Neural-network predictions for possibly hypothetical materials (not first-principles results):

formula & space group & method & transverse sound speed [km/s] \\
\hline
NaGeSe$_{2}$ & No. 2 & ML-r2SCAN meta-GGA & 1.7 \\
BaGaAs$_{2}$O$_{8}$ & No. 12 & ML-r²SCAN+U & 2.7 \\
Ti$_{4}$CuS$_{8}$ & No. 194 & ML-r2SCAN meta-GGA & 3.1 \\
Gd2RhN2 & I4/mmm & ML-r2SCAN meta-GGA & 2.8 \\
RuPd$_{3}$Cd$_{2}$Ta$_{2}$Hf$_{4}$ & No. 71 & ML-r2SCAN meta-GGA & 2.2 \\
Ir$_{6}$SrAs$_{4}$ & No. 187 & ML-r2SCAN meta-GGA & 2.2 \\
CdGa2Si2O8 & C2/c & ML-r2SCAN meta-GGA & 2.8 \\
ScAl(BO3)2 & R-3 & ML-r2SCAN meta-GGA & 5.7 \\
BaMgAu2Al & I-4m2 & ML-r2SCAN meta-GGA & 1.4 \\
Bi$_{3}$Zr$_{5}$ & No. 193 & ML-r²SCAN+rVV10 & 1.7 \\
Pt$_{4}$VZr$_{2}$Br$_{4}$ & No. 6 & ML-r2SCAN meta-GGA & 1.4 \\
CdSn$_{4}$La$_{3}$Ba$_{2}$ & No. 115 & ML-r2SCAN meta-GGA & 1.8 \\
PtGaMo$_{6}$ & No. 200 & ML-r2SCAN meta-GGA & 3.3 \\
Pt$_{3}$PdIr$_{2}$Ta$_{6}$O$_{24}$ & No. 156 & ML-r²SCAN+rVV10 & 2.9 \\
Al(PO3)3 & P21/c & ML-r²SCAN+rVV10 & 4.2 \\
In$_{3}$Li$_{2}$YHf$_{3}$ & No. 189 & ML-r2SCAN meta-GGA & 2.4 \\
Co$_{3}$AgRa$_{2}$F$_{12}$ & No. 44 & ML-r²SCAN+U & 2.0 \\
CoCs$_{2}$Te$_{2}$ & No. 72 & ML-r²SCAN+rVV10 & 1.16 \\
GaPd$_{5}$Se & No. 123 & ML-r2SCAN meta-GGA & 2.0 \\
Ag$_{2}$Sr$_{2}$TeSF$_{2}$ & No. 99 & ML-r2SCAN meta-GGA & 2.2 \\
La3YB24 & Cmmm & ML-r2SCAN meta-GGA & 5.4 \\
Ir$_{4}$PtV$_{5}$ & No. 123 & ML-r2SCAN meta-GGA & 3.0 \\
Cu$_{2}$Ga$_{7}$Mn$_{15}$TiSc$_{6}$ & No. 5 & ML-r2SCAN meta-GGA & 3.1 \\
B2RuPt3Rh3W & I212121 & ML-r2SCAN meta-GGA & 2.7 \\